Estimated by a model fitted to DFT

Formula  Space group  Case  Functional  Migration barrier [eV]
4H-SiC  #186  W_i migration, singly positive  ML-predicted HSE06  2.23